Machine-learning estimates, not calculations

## Hf(0001) in contact with AlF3(10−10)
estimated r2SCAN+rVV10 results
remark: this method failed a lab check: a work of adhesion's change between two substrates
work of separation: 1.71 J/m²

## Pm-3n Nb3Sn(100) on Fm-3m DyH2(110)
estimated r2SCAN+rVV10 results
work of separation: 2.33 J/m²

## I-42d CuInS2(101) on F-43m ZnTe(110)
estimated r2SCAN+rVV10 results
work of separation: 0.6 J/m²

## R-3c Al2O3(11-23) with an I4/mmm Sr4P2O(001) overlayer
estimated r2SCAN+rVV10 results
work of separation: 2.04 J/m²